Estimated by a model fitted to DFT

CoSi(100)/MgAg(100) | surrogate r2SCAN+rVV10 | work of separation 2.29 J/m²